Approximate values from a learned model:

ML-DFT-r2SCAN run on RuIrCuGa2 (No. 1) finished: phonon-limited resistivity at 300 K = 26.2 μΩ cm